Task: estimate the ML-r2SCAN meta-GGA result for amorphous Ni43Ti32Hf25 (remark: a learned potential made the glass).
Answer: density (d) 9.31 g/cm^3

Task: estimate the ML-r2SCAN with HSE06's shift result for amorphous Y60La30Zn10 oxide (remark: a learned potential made the glass; this method failed a lab check).
Answer: estimated Tauc gap 4.87 eV

Task: estimate the ML-HSE06 with spin–orbit coupling result for the interface of In0.3125Ga0.6875As0.375Sb0.625 with AlGaSb (Al fraction 0.8125) on a (001) InAs0.5625Sb0.4375 substrate (remark: this method failed a lab check).
Answer: ΔE_v (In0.3125Ga0.6875As0.375Sb0.625 relative to Al0.8125Ga0.1875Sb) 0.30 eV

Q: What does ML-HSE06 with spin–orbit coupling give for AlSb/InP on InP(001) (remark: this method failed a lab check)?
A: The ΔE_v (AlSb relative to InP) is 0.90 eV.

Q: What does ML-r2SCAN+rVV10 give for amorphous 32.1Al2O3·32.1SiO2·13.9B2O3·21.9SrO (remark: a learned potential made the glass)?
A: The density (d) is 2.88 g/cm^3.

Q: What does ML-HSE06 hybrid DFT give for Zr2GeO6 in P21/c?
A: The formation enthalpy is -2.94 eV per atom.

Task: estimate the ML-r2SCAN+rVV10 result for amorphous Nb32Sb21Se47 (remark: a learned potential made the glass).
Answer: density (d) 5.77 g/cm^3

Q: What does ML-r2SCAN meta-GGA give for Ti6Ga2P in P-62m, #189?
A: The bulk elastic modulus is 137 GPa.

Q: What does an ML model of the study of a defect (r2SCAN, against HSE06's band edges, with one trapped carrier's self-interaction removed) give for a Ta atom occupying a W lattice site in WO3 in Pnma, #62 (remark: further charges may be stable)?
A: The ΔE_f of the defect at midgap under optimal growth conditions for its formation is 0.96 eV.

Task: estimate the ML-r2SCAN meta-GGA result for amorphous Ta54Y26Hf20 oxide (remark: a learned potential made the glass).
Answer: ε_s 19.0

Task: estimate the ML-DD-RSH-CAM with spin-orbit coupling result for K3In3Te6W2S8 in I4/mcm, #140.
Answer: estimated E_gap 1.87 eV

Q: What does ML-r2SCAN on a learned potential's paths give for In migration by the interstitial mechanism in InGa3P4 in P-43m (charge: 3, path: the easiest)?
A: The migration energy is 0.87 eV.